ML-r2SCAN+rVV10 predicts that LiAsF₄ (P2₁/c) has an electron effective mass of 2.03 m_0.

ML-r²SCAN predicts that Ce₃MgAlS₇ (P1) has an electron effective mass of 26.2 m_0.

ML-r²SCAN predicts that Y₃O₃S (R-3) has an electron effective mass of 0.72 m_0.

ML-r2SCAN+rVV10 gives RbAcMnTe₃ (Cmcm) an electron effective mass of 2.25 m_0.